A fitted model's guesses for known or invented materials

interface of Hg<sub>0.0625</sub>Zn<sub>0.9375</sub>S<sub>0.4375</sub>Se<sub>0.5625</sub> with Si<sub>1−x</sub>Ge<sub>x</sub> (x = 0.5625) on a (110) Ge substrate; ML-HSE06 with spin–orbit coupling (remark: this method failed a lab check); valence-band edge of Hg<sub>0.0625</sub>Zn<sub>0.9375</sub>S<sub>0.4375</sub>Se<sub>0.5625</sub> above that of Si<sub>0.4375</sub>Ge<sub>0.5625</sub> -1.35 eV